Estimates for ideal, clean interfaces

At the surrogate r2SCAN+rVV10 level, a film of cubic GaP (110) on cubic K2SiF6 (111) shows a work of separation of 0.19 J/m². At the surrogate r2SCAN+rVV10 level, a film of fcc Au (111) on tetragonal ZrSiS (001) shows a work of separation of 0.86 J/m². At the surrogate r2SCAN+rVV10 level, a film of cubic TiW (111) [bcc (111)] on cubic K2PtCl6 (111) (remark: this method failed a lab check: work of separation) shows a work of separation of 1.91 J/m². At the surrogate r2SCAN+rVV10 level, a film of antiperovskite Ti3InN (100) on cubic NiAl (111) shows a work of separation of 3.44 J/m². According to surrogate r2SCAN+rVV10, a film of cuprite Cu2O (110) on tetragonal InGaAs2 (112) [zincblende (110)] has a work of separation of 1.35 J/m². According to surrogate r2SCAN+rVV10, a film of tetragonal AgYTe2 (101) on α-Mg3Sb2 (01-11) has a work of separation of 0.46 J/m². According to surrogate r2SCAN+rVV10, R-3m SnSb2Te4(0001) on P63/m Sr3GaN3(0001) has a work of separation of 0.6 J/m². According to surrogate r2SCAN+rVV10, a film of cubic YPd3 (110) on orthorhombic CoB (110) has a work of separation of 4.16 J/m². At the surrogate r2SCAN+rVV10 level, F-43m AlP(100) on F-43m BeS(100) shows a work of separation of 1.48 J/m². According to surrogate r2SCAN+rVV10, a film of FeB-type ZrGe (001) on cubic CoSi2 (110) has a work of separation of 2.47 J/m². At the surrogate r2SCAN+rVV10 level, Fm-3m LaH2(111) on Fmmm Cs2P3(111) (remark: this method failed a lab check: work of separation) shows a work of separation of 0.62 J/m². At the surrogate r2SCAN+rVV10 level, a film of fcc Cu (111) on zinc-blende AlSb (110) (remark: this method failed a lab check: work of separation) shows a work of separation of 1.72 J/m². According to surrogate r2SCAN+rVV10, a film of orthorhombic Mo2C (010) on hexagonal Nb2AlC (0001) has a work of separation of 5.16 J/m². At the surrogate r2SCAN+rVV10 level, P4/mcc NbTe4(110) on P-6m2 LiPd(10-10) shows a work of separation of 1.58 J/m². According to surrogate r2SCAN+rVV10, Hf(0001) on TaN-ended Ta2N(−12−11) (ε-Fe2N structure) (remark: this method has passed no lab check, and failed one on pairs that react) has a work of separation of 4.54 J/m². At the surrogate r2SCAN+rVV10 level, a film of rock-salt KF (100) on tetragonal Rb2HgO2 (001) shows a work of separation of 0.18 J/m².